Rough figures, taken from calculations and perturbed at random.

Modelling Zn in Ni at 700 K with approximate r²SCAN, one finds that the segregation energy at the most favorable site is -0.11 eV.
The short answer is that the approximate r²SCAN ΔE relative to the closest pair (lowest found, q = -2, d = 4.41 Å) for the (Al_{Ge} + N_{O}) complex in rutile germanium dioxide is about -0.71 eV.
Within the approximate HSE06+SOC approximation, the valence band discontinuity ΔEv (positive if higher in the first layer) for MgS0.25Se0.75/ZnS0.5625Te0.4375 on InP(001) takes the value -1.48 eV.
Here the association energy (positive if bound) for Mg_{Al}[0] + Mg_{Al}[0] ⇌ (Mg_{Al}-Mg_{Al})[0] for the (Mg_{Al} + Mg_{Al}) complex in theta-alumina is given by approximate HSE as 0.22 eV.
With approximate r²SCAN, the work of adhesion Wad for rigid separation for a NbRh/amorphous HfO₂ gate stack (remark: a learned potential made the glass) is 2.59 J/m^2.
Checked the approximate r²SCAN segregation energy at the most favorable site for cobalt in titanium at 500 K and got -0.8 eV.
Note on the (Hᵢ + Oᵢ) complex in zinc-blende SiGe (F4̄3m, No. 216, an ordered alloy): association energy (positive if bound) for neutral defects with approximate HSE is 0.66 eV.
For a system consisting of F_i at the In₀.₅Ga₀.₅P/GaAs(001) heterointerface (1.56×10¹⁴ per cm²), the approximate HSE energy of segregation to the interface from within GaAs is about -0.28 eV.
According to approximate r2SCAN+rVV10 with HSE06 band edges, the valence band discontinuity ΔEv (positive if higher in the bottom layer) for Mo0.5W0.5Se2 on PtS2 (remark: this method failed a lab check: barrier for holes) equals about -1.91 eV.
The approximate r²SCAN prediction for the partitioning energy (bulk Al₀.₅Ga₀.₅As minus bulk GaAs) of C incorporated on the As sublattice at the Al₀.₅Ga₀.₅As-on-GaAs(001) interface (1.56×10¹⁴ per cm²) is about -0.12 eV.
The approximate HSE data give the association energy (positive if bound) for N_{S}[−] + V_{S}[0] ⇌ (N_{S}-V_{S})[−] for the (N_{S} + V_{S}) complex in 2H-molybdenum disulfide (P6₃/mmc, No. 194) as 0.55 eV.
In approximate HSE06+SOC, the valence band discontinuity ΔEv (positive if higher in the first layer) associated with the GaN–InAlN (In content 37.5%) heterointerface on a (0001) ZnO substrate (remark: this method failed a lab check: barrier for holes) is about 0.0 eV.
The approximate r²SCAN energy of segregation to the interface from within In₀.₅Ga₀.₅P for F as an interstitial at the interface of In0.5Al0.5P on In0.5Ga0.5P(001) (0.78×10¹⁴ per cm²) is about -0.5 eV.
Using approximate r²SCAN, we find that the association energy (positive if bound) for Ge_{Si}[0] + Cᵢ[2−] ⇌ (Ge_{Si}-Cᵢ)[2−] for the (Ge_{Si} + Cᵢ) complex in 4H-silicon carbide is about -0.53 eV.
Within approximate HSE, the highest transition-state energy among solute hops for N migration by the vacancy mechanism in Si (Fd-3m, diamond-cubic, on Si's site, paired with a vacancy of Si, charge 0, unpaired electrons: 1) (remark: The program warned of excitonic_instability at the lowest form or on the highest hop, so an electronic state may not be the lowest) comes to 3.32 eV.
Approximate r2SCAN+rVV10 with HSE06 band edges | La(111)/LaScO₃(001) | electron Schottky barrier | about 1.67 eV
The approximate HSE data give the partitioning energy (bulk Al₀.₅Ga₀.₅As minus bulk GaAs) for interfacial Mg occupying Al or Ga lattice sites in the Al₀.₅Ga₀.₅As/GaAs(001) heterostructure (1.56×10¹⁴ per cm²) as 0.14 eV.
